Surrogate-model predictions

[estimated HSE06] tetragonal SrTiO3 (I4/mcm, #140), carbon on the oxygen site next to hafnium on the strontium site: pair binding energy (isolated defects minus complex) for C_{O}^{+6} + Hf_{Sr}^{+2} → (C_{O}-Hf_{Sr})^{+8} = 0.25 eV
[ML-HSE06] Cu2O (Pn-3m, #224), tellurium on the oxygen site next to yttrium on the copper site: pair binding energy (isolated defects minus complex) for neutral defects = 0.32 eV
[estimated HSE06] 2H-MoS2 (P63/mmc), Na on Mo's site next to Re on Mo's site: pair binding energy (isolated defects minus complex) for Na_{Mo}^{-1} + Re_{Mo}^{+1} → (Na_{Mo}-Re_{Mo})^{0} = 0.75 eV
[ML-estimated HSE06] hexagonal BN, antisite nitrogen on the boron sublattice next to the cobalt interstitial: pair binding energy (isolated defects minus complex) for N_{B}^{0} + Co_{i}^{+1} → (N_{B}-Co_{i})^{+1} = 1.8 eV
[ML-estimated HSE06] 4H-SiC (P63mc, #186), boron on the carbon site next to tellurium on the silicon site: pair binding energy (isolated defects minus complex) for neutral defects = 3.06 eV
[ML-predicted HSE06] diamond cubic Si, substitutional antimony dopant next to the vanadium interstitial: pair binding energy (isolated defects minus complex) for Sb_{Si}^{+1} + vanadium_{i}^{+1} → (Sb_{Si}-vanadium_{i})^{+2} = -0.2 eV
[ML-predicted HSE06] Si2N2O (Cmc21, #36), scandium on the silicon site next to the nickel interstitial: pair binding energy (isolated defects minus complex) for neutral defects = 2.85 eV
[ML-predicted HSE06] zinc-blende GaAs (F-43m, #216), copper on the gallium site next to germanium on the gallium site: pair binding energy (isolated defects minus complex) for Cu_{Ga}^{-1} + Ge_{Ga}^{+1} → (Cu_{Ga}-Ge_{Ga})^{0} = 0.35 eV